Machine-learning estimates, not calculations

## R-3m SrSn2As2(0001) on P-3m1 PtSe2(0001)
ML-predicted r2SCAN+rVV10 results
work of separation per unit area: 0.4 J/m2

## SrSn(001) on InSbS3(001)
ML-predicted r2SCAN+rVV10 results
remark: this method failed a lab check: work of separation
work of separation per unit area: 0.8 J/m2

## Pm-3m YbPd(111) on R-3m Bi2Se3(0001)
ML-predicted r2SCAN+rVV10 results
remark: this method failed a lab check: work of separation
work of separation per unit area: 1.4 J/m2

## TiO(201) on LaYO3(001)
ML-predicted r2SCAN+rVV10 results
remark: this method failed a lab check: work of separation
work of separation per unit area: 1.8 J/m2

## Co2Al9(001) on CuGaO2(01-12)
ML-predicted r2SCAN+rVV10 results
remark: this method failed a lab check: work of separation
work of separation per unit area: 1.8 J/m2

## CuZn(110) on a K-terminated KMgF3(001) (cubic perovskite structure) substrate
ML-predicted r2SCAN+rVV10 results
remark: this method failed a lab check: a work of adhesion's change between two substrates
interface separation energy: 0.3 J/m2

## Cu3Sn(001) on Ti2O(01-11)
ML-predicted r2SCAN+rVV10 results
work of separation per unit area: 2.5 J/m2

## Ca(001) on a Mo-terminated Mo3Si(110) (A15 structure) substrate
ML-predicted r2SCAN+rVV10 results
remark: this method has passed no lab check, and failed one on pairs that react
interface separation energy: 2.3 J/m2

## CrO2(110) on Ni(110)
ML-predicted r2SCAN+rVV10 results
work of separation per unit area: 1.8 J/m2

## Au(110) on BaPd(010)
ML-predicted r2SCAN+rVV10 results
work of separation per unit area: 1.9 J/m2

## Si(110) on NaLuS2(10-14)
ML-predicted r2SCAN+rVV10 results
work of separation per unit area: 0.8 J/m2

## TiAl(001) on Ta2B(101)
ML-predicted r2SCAN+rVV10 results
work of separation per unit area: 4.9 J/m2

## AgScSe2(0001) on K2MgH4(001)
ML-predicted r2SCAN+rVV10 results
work of separation per unit area: 1.2 J/m2

## I4/mmm Sr3Ti2O7(001) on F-43m AlP(100)
ML-predicted r2SCAN+rVV10 results
work of separation per unit area: 1.7 J/m2

## P63/mcm Mn5Ge3(10-10) on P-62m TaN(10-10)
ML-predicted r2SCAN+rVV10 results
work of separation per unit area: 3 J/m2

## P63/mmc Mo2GaC(0001) on Fm-3m LiI(100)
ML-predicted r2SCAN+rVV10 results
remark: this method failed a lab check: work of separation
work of separation per unit area: 1 J/m2